Compound, Space group, Functional, Remark, Maximum zone-center phonon frequency (no LO-TO splitting) [cm-1]
triclinic H₃GaB₂O₆, P1̄, ML-DFT (r2SCAN), without LO-TO splitting, 3559
orthorhombic Al₂SrO₄, Pnma, ML-PBE0, without LO-TO splitting, 771
orthorhombic PdLi₂Br₅, Cmcm, ML-r²SCAN+rVV10, without LO-TO splitting, 330
trigonal MoAsTe₂, P3̄m1, ML-DFT (r2SCAN), without LO-TO splitting, 280
Mn3Te2H3Pb4I7, P-1, ML-r²SCAN+rVV10, without LO-TO splitting, 1512
monoclinic Al₄Sc₇TmN₁₂, C2/m, ML-DFT (r2SCAN), without LO-TO splitting, 749
orthorhombic AgTiO₅As, Pnma, ML-hybrid DFT (HSE06), without LO-TO splitting, 982
Cs3Ge(ZnH)S3·H2Zn, P-1, ML-DFT (r2SCAN), without LO-TO splitting, 1817